Machine-learning estimates, not calculations

estimated r²SCAN+rVV10 predicts that cubic Nb3Ge(111) on a body-centered cubic Li(111) substrate has a separation work of 2.05 J/m2.

estimated r²SCAN+rVV10 predicts that orthorhombic V3B4(110) on a rhombohedral Bi2Te3(0001) substrate (remark: this method failed a lab check: work of separation) has a separation work of 1.15 J/m2.